Crystal & Symmetry & Functional & Compression modulus [GPa] \\
\hline
tetragonal HfZr3N4Cl4 & P4/nmm, tetragonal & ML-r²SCAN+rVV10 & 60 \\
monoclinic Ca3Sb2 & C2/m, monoclinic & ML-DFT-r2SCAN & 32.1 \\
tetragonal La4Fe2IrRuAu2 & P4mm, tetragonal & ML-DFT-r2SCAN & 78 \\
Ba9Ni2Rh4 & I4/mcm & ML-DFT-r2SCAN & 25.1 \\
Cu5GaO3S & P-3m1 & ML-r²SCAN+rVV10 & 105 \\
C8H13NO6 & P21 & ML-r²SCAN+rVV10 & 18.3 \\
orthorhombic ZrTi2Rh & Cmcm, orthorhombic & ML-DFT-r2SCAN & 135 \\
cubic ScCoCu4 & F-43m, cubic & ML-DFT-r2SCAN & 140 \\
rhombohedral GeO(SO4) & R-3c, rhombohedral & ML-DFT-r2SCAN & 113 \\
triclinic C6H6PbSiO8S & P-1, triclinic & ML-r²SCAN+rVV10 & 27.4 \\
YThPaAs4 & I212121 & ML-r²SCAN+rVV10 & 97 \\
orthorhombic Y3AlS2O4 & P2_12_12_1, orthorhombic & ML-DFT-r2SCAN & 115 \\